Wherever a method is named below, the value is a machine-learned estimate of what it would give, not a calculation or measurement. Some random noise has been added.

Estimated r2SCAN predicts the interface segregation energy for Se occupying one Si site located at the SiGe(110)/Ba boundary (remark: an idealized interface) to be -3.20 eV.
Density functional theory with estimated r2SCAN puts the minimum segregation energy (interface minus semiconductor interior, at the most favourable site) for one Zn atom in an interstitial position at the interface of Si(001) with an overlayer of TaRh3 (remark: an idealized interface) at about -1.9 eV.
The segregation energy (final minus initial energy as the dopant leaves the semiconductor interior for the best interface site) that estimated r2SCAN assigns to substitutional N at the junction of TiC and Si(111) (remark: an idealized interface) is about -3.85 eV.
What does estimated r2SCAN give for the segregation energy (minimum dopant energy over interface sites minus its energy within the semiconductor) of Ti2Pd3 on Si(001) with a single Hf interstitial at the interface (remark: an idealized interface)? about -2.62 eV.
Estimated r2SCAN predicts the segregation energy per dopant atom for interstitial Nb at the junction of YCu2 (relaxed from COD 2310298) and Si(111) (remark: an idealized interface) to be -1.7 eV.
Going by estimated r2SCAN, the segregation energy per atom (most stable interface position minus a position inside the semiconductor) for a substitutional P atom sitting between the Ti5Ge3 film and the SiGe(110) surface (remark: an idealized interface) should be -1.5 eV.
With estimated r2SCAN, the dopant segregation energy for B on a host lattice site placed at the Re (hcp)-on-SiGe(001) interface (remark: an idealized interface) is -1.40 eV.
The segregation energy (dopant energy at the best interface site minus that inside the semiconductor) that estimated r2SCAN assigns to the Ru_i defect at the interface of Si(110) with an overlayer of Au2Ga (remark: an idealized interface) is about -1.32 eV.
Estimated r2SCAN interface segregation energy for a single Ta interstitial at the interface of Ge(111) with an overlayer of Zr5Ge3 (Mn5Si3 type) (remark: an idealized interface): -3.5 eV.
We report the estimated r2SCAN segregation energy (minimum dopant energy over interface sites minus its energy within the semiconductor) for an interstitial C atom at the buried interface of amorphous HfSiO4-covered Si(001) (remark: an idealized interface; a learned potential made the glass) as -1.7 eV.
